Estimated by a model fitted to DFT

Within ML-estimated HSE06, Lu on Hf's site next to interstitial N in monoclinic HfO2 (P21/c) (remark: shallow levels aren't counted) is found to have a transition level above valence band (-2/-4) of 3.92 eV.
Ca on Al's site next to Zn on Al's site in θ-Al2O3 (C2/m) was studied in ML-predicted HSE06, where its binding energy (positive if they attract) (Fermi level at the conduction band's bottom) equals -0.49 eV.
The Ti-O pair (Ti_Ga–O_N) in GaN (gallium mononitride) was studied in surrogate HSE06, where its binding energy (positive if they attract) (O_N(+1) + Ti_Ga(+1) → O_N–Ti_Ga(+2)) equals -0.59 eV.
Within ML-HSE06, the Ni-Mo pair (Ni_i–Mo_Ga) in β-gallium sesquioxide (C2/m) (remark: shallow levels aren't counted) is found to have a transition level above valence band (+4/+3) of 1.39 eV.
Within surrogate HSE06, the Li-Se pair (Li_i–Se_C) in 4H-carborundum is found to have a binding energy (positive if they attract) (Se_C(0) + Li_i(+1) + e⁻ → Se_C–Li_i(0)) of 0.97 eV.
Within estimated HSE06, the P-Cl pair (P_O–Cl_O) in baddeleyite (zirconium(IV) oxide) (remark: shallow levels aren't counted) is found to have a transition level above valence band (-1/-2) of 5.12 eV.
Within estimated HSE06, the Cu-C pair (Cu_i–C_i) in Si (elemental silicon) is found to have a binding energy (positive if they attract) (C_i(0) + Cu_i(+1) → C_i–Cu_i(+1)) of 0.81 eV.
Within ML-predicted HSE06, the Sc-As pair (Sc_Si–As_Si) in alpha-quartz silicon(IV) oxide (P3_221) (remark: shallow levels aren't counted) is found to have a transition level above valence band (0/-2) of 5.36 eV.